Estimated by a model fitted to DFT

Compound & Method & Remark & Work per unit area to separate the interface into two free surfaces [J/m^2] \\
\hline
TiAl$_3$(112) covered by Ta$_6$S(10$\bar{1}$) & ML-predicted r2SCAN+rVV10 & - & 3.2 \\
BaS(100) covered by AlAs(100) & ML-predicted r2SCAN+rVV10 & - & 0.8 \\
Al$_5$C$_3$N(0001) covered by YPt$_3$(111) & ML-predicted r2SCAN+rVV10 & this method failed a lab check: work of separation & 1.7 \\
KBrO$_3$(11$\bar{2}$0) covered by ZrAl$_3$(001) & ML-predicted r2SCAN+rVV10 & this method failed a lab check: work of separation & 5.9 \\